Estimated by a model fitted to DFT

Within ML-r2SCAN+rVV10, body-centered tetragonal In(001) grown on cubic LaH2(111) is found to have a work of separation W_sep of 1.42 J/m2.
tetragonal FePt(101) grown on cubic SrSe(100) was studied in ML-r2SCAN+rVV10 (remark: this method failed a lab check: work of separation), where its work of separation W_sep equals 0.99 J/m2.
Within ML-r2SCAN+rVV10, P63/mmc InGaO3(0001) on R-3 CaPdF6(01-12) is found to have a work of separation W_sep of 0.84 J/m2.
Within ML-r2SCAN+rVV10, Fd-3m LaRu2(111) on Pbcn Mo2C(010) is found to have a work of separation W_sep of 3.8 J/m2.
Within ML-r2SCAN+rVV10, I41/amd YSi2(101) on I4/mmm WSi2(001) is found to have a work of separation W_sep of 2.61 J/m2.
Within ML-r2SCAN+rVV10, Fm-3m KF(100) on Pnma Ca2Ge(001) is found to have a work of separation W_sep of 0.45 J/m2.
P-6m2 GaSe(0001) on Cmcm Ta3N5(001) was studied in ML-r2SCAN+rVV10, where its work of separation W_sep equals 0.4 J/m2.
P6/mmm BaAg5(11-21) on Fd-3m Bi2Ir2O7(100) was studied in ML-r2SCAN+rVV10, where its work of separation W_sep equals 1.86 J/m2.
Within ML-r2SCAN+rVV10, orthorhombic ZrSi(010) grown on cubic Mo3Ga(100) is found to have a work of separation W_sep of 3.41 J/m2.
Within ML-r2SCAN+rVV10, hexagonal Tm(10-10) grown on M'-GdTaO4(001) (remark: this method failed a lab check: work of separation) is found to have a work of separation W_sep of 2.25 J/m2.
Within ML-r2SCAN+rVV10, cubic NiAl(110) grown on hexagonal CdSe(0001)A (remark: this method failed a lab check: work of separation) is found to have a work of separation W_sep of 1.06 J/m2.
Within ML-r2SCAN+rVV10, L10 MnPt(101) grown on trigonal GaPO4(0001) (remark: this method failed a lab check: work of separation) is found to have a work of separation W_sep of 1.81 J/m2.
Within ML-r2SCAN+rVV10, cubic Co2MnSi(110) grown on rock-salt CdO(100) (remark: this method failed a lab check: work of separation) is found to have a work of separation W_sep of 1.55 J/m2.
rhombohedral BiFeO3(11-20) grown on cubic Li2Te(110) was studied in ML-r2SCAN+rVV10, where its work of separation W_sep equals 1.02 J/m2.
Within ML-r2SCAN+rVV10, cubic Fe4N(110) grown on orthorhombic YF3(010) (remark: this method failed a lab check: work of separation) is found to have a work of separation W_sep of 0.58 J/m2.
Within ML-r2SCAN+rVV10, P-4m2 InGaAs2(112) [zincblende (110)] on F-43m ScNiSb(110) is found to have a work of separation W_sep of 1.98 J/m2.
Within ML-r2SCAN+rVV10, hexagonal AuSn(0001) grown on cubic BAs(111)B (remark: this method failed a lab check: work of separation) is found to have a work of separation W_sep of 1.36 J/m2.
Within ML-r2SCAN+rVV10, trigonal CdAs2O6(10-12) grown on cubic GaAs(110) is found to have a work of separation W_sep of 0.71 J/m2.
Within ML-r2SCAN+rVV10, Ti(0001)/CaCO3(10−14) (remark: this method failed a lab check: a work of adhesion's change between two substrates) is found to have a work of separation W_sep of 1.15 J/m2.
Within ML-r2SCAN+rVV10, rhombohedral SrCN2(01-12) grown on cubic CdTe(110) is found to have a work of separation W_sep of 0.36 J/m2.
cubic YMg(110) grown on fcc Cu(100) was studied in ML-r2SCAN+rVV10, where its work of separation W_sep equals 2.69 J/m2.
Ag(111)/Na2O(110) was studied in ML-r2SCAN+rVV10 (remark: this method failed a lab check: a work of adhesion's change between two substrates), where its work of separation W_sep equals 0.83 J/m2.
Within ML-r2SCAN+rVV10, cubic BaZrO3(100) grown on orthorhombic KNbO3(100) is found to have a work of separation W_sep of 1.04 J/m2.
Within ML-r2SCAN+rVV10, Pm-3m CoGa(110) on Fd-3m Ge(100) (remark: this method failed a lab check: work of separation) is found to have a work of separation W_sep of 2.48 J/m2.
Cmcm ZrTe5(010) on P-6m2 WC(10-11) was studied in ML-r2SCAN+rVV10, where its work of separation W_sep equals 1.65 J/m2.
Within ML-r2SCAN+rVV10, cubic AuZn(100) grown on TiSi2(010) [Fddd] is found to have a work of separation W_sep of 2.39 J/m2.
Pu2C3-type Y2C3(100) grown on cubic CuI(100) was studied in ML-r2SCAN+rVV10 (remark: this method failed a lab check: work of separation), where its work of separation W_sep equals 0.9 J/m2.
Within ML-r2SCAN+rVV10, Pm-3m HfRu(110) on Cmcm BaPd(010) is found to have a work of separation W_sep of 1.97 J/m2.
Within ML-r2SCAN+rVV10, I4/mmm NbGa3(101) on Pnma NiGe(101) is found to have a work of separation W_sep of 2.92 J/m2.
Within ML-r2SCAN+rVV10, hexagonal TiB2(0001) grown on trigonal Ti6O(10-10) is found to have a work of separation W_sep of 7.12 J/m2.
Within ML-r2SCAN+rVV10, tetragonal Hf2Ge(211) grown on D8m V5Si3(100) is found to have a work of separation W_sep of 3.98 J/m2.
Within ML-r2SCAN+rVV10, cubic Fe(110) grown on orthorhombic Fe3Al2Si4(021) is found to have a work of separation W_sep of 4.35 J/m2.